ML estimates for possibly hypothetical materials:

[ML-r²SCAN+rVV10] Ga₃O₁₁P₃Se₄Te₂Zn₉ (space group P3), (101̄0) facet: γ_surf = 0.8 J/m²
[an ML model of the study of a defect (r²SCAN+rVV10, against HSE06's band edges)] Bi4As2S3 (space group P-3m1), Sr on Bi's site (remark: further charges may be stable): formation energy of the defect with the Fermi level at mid-gap, under growth conditions that favour it = 1.0 eV